Rough figures, taken from calculations and perturbed at random.

For an interstitial fluorine impurity at the film-substrate interface of Si0.75Ge0.25 on Si(110) (incorporated dose: 1.19x10^14 at/cm2) (remark: the alloy is an ordered stand-in), approximate HSE06 hybrid DFT gives the relative energy of an interstitial in the bulk of Si0.75Ge0.25 (main interface site as zero) as about 0.0 eV.
If you need the energy change on moving the impurity from the main interface site to the Ga site in the bulk of Al0.25Ga0.75As for Ge replacing Al or Ga at the interface of Al0.25Ga0.75As grown on GaAs(001) (incorporated dose: 1.56x10^14 at/cm2), approximate r2SCAN meta-GGA gives 0.00 eV.
Our approximate HSE06 hybrid DFT estimate of the energy difference ΔE for In-site substitution in the first InP atomic layer, measured from the main interface site for B replacing Al or In at the interface of In0.5Al0.5As grown on InP(001) (incorporated dose: 1.43x10^14 at/cm2) is 0.0 eV.
The approximate r2SCAN meta-GGA prediction for the energy change on moving the impurity from the main interface site to the Si site in the bulk of Si0.5Ge0.5 of P in place of Ge or Si at the interface of Si0.5Ge0.5 on Si(001) (1.69×10¹⁴ per cm²) (remark: the alloy is an ordered stand-in) is 0.18 eV.
For nitrogen occupying Ge or Si lattice sites at the interface of Si0.5Ge0.5 on (110)-oriented silicon (incorporated dose: 1.19x10^14 at/cm2) (remark: another sort of site lies lower; the alloy is an ordered stand-in), the approximate r2SCAN meta-GGA energy on the substitutional site in the interior of Si relative to the main interface site is 0.1 eV.
For a system consisting of Al in place of Ge or Si at the interface of Si0.5Ge0.5 on Ge(001) (1.55×10¹⁴ per cm²) (remark: the alloy is an ordered stand-in), the approximate HSE06 hybrid DFT energy change on moving the impurity from the main interface site to the Si site in the bulk of Si0.5Ge0.5 is about 0.3 eV.
For Sb replacing As or P at the interface of In0.5Ga0.5P grown on GaAs(001) (incorporated dose: 1.56x10^14 at/cm2), approximate r2SCAN meta-GGA gives the E(As site, 7th GaAs atomic layer) − E(main interface site) as -0.05 eV.
